Estimates, from a fitted model

# ML-estimated Young modulus [GPa]; ML-estimated enthalpy of formation [eV/atom]; ML-estimated linear thermal expansion coefficient [10⁻⁶/K]; ML-estimated volume per atom [Å³ per atom]; ML-estimated incompressibility [GPa]
intermetallic Sc7Fe6: 110 -0.18 11.3 16.96 98
intermetallic Sn2Ru3: 170 -0.08 10.5 16.65 173
intermetallic IrNbTa: 270 -0.42 6.7 16.61 269
hafnium tantalum carbide (Hf0.11Ta0.89C0.94) (Fm-3m): 508 -0.77 7.0 11.21 336
lithium aluminum arsenide (Li2Al2As3): 77 -0.67 13.9 19.94 48.5
Ge0.97Ga0.03Te (R3m): 53 -0.22 14.9 27.4 36.4
Zr0.1Nb0.9Ni: 210 -0.24 9.4 14.47 204
lutetium silicide (LuSi): 190 -0.9 10.2 19.83 107
holmium cadmium silicide (Ho2CdSi2): 150 -0.71 11.5 21.0 89
Pb2Cu: 47 0.07 22.5 23.1 55
TaI: 41 -0.36 17.5 27.8 32.1
barium hafnium oxide (Ba3Hf2O7): 180 -3.6 8.8 15.89 138
barium strontium cobalt nitride (BaSr4Co2N4): 67 -0.69 14.1 22.0 58
As1 Rb1 S6: 19 -0.44 29.6 26.3 13.1
Na2 Pd1 Si2: 56 -0.30 25.3 21.1 41.2
aluminum sulfide (Al4S3): 80 -0.9 11.3 19.77 55
tungsten iodide (W5I): 190 0.08 7.6 18.08 154
Bi1 Co1 P6 Sc9 Sn1: 150 -1.4 11.5 19.02 93
zirconium niobium carbide (Zr0.53Nb0.47C): 470 -0.9 7.5 11.93 254
yttrium calcium chromium oxide (Y0.99Ca0.01CrO3): 260 -3.2 9.0 10.89 201
intermetallic Co0.975Sn0.025 (Fm-3m): 210 0.01 11.6 11.34 183
B2 Cr2 S1: 280 -0.56 11.0 10.02 168
intermetallic Al2Ni: 140 -0.47 11.9 14.57 122
intermetallic MnFe2Sn: 150 -0.03 14.9 13.94 111
P0.92Sb0.08: 56 -0.03 9.4 20.6 29.3
intermetallic Sn0.85Pb0.15: 46 -0.02 18.3 28.6 47.5
Na2 O7 P2 Sr1 (P-1): 65 -2.8 18.8 13.34 51
lutetium molybdenum phosphide (LuMoP4): 220 -0.79 8.3 16.26 148
As2 Ba1 Mo8 Zr1 (P-1): 190 -0.23 7.5 17.75 163
intermetallic Sn0.98In0.02: 49 -0.03 18.5 28.1 49.7
titanium gallium aluminum carbide (Ti3Ga0.5Al0.6C1.8): 290 -0.8 9.2 12.94 157
titanium hafnium nitride (Ti0.5Hf0.5N): 430 -1.9 8.4 10.71 272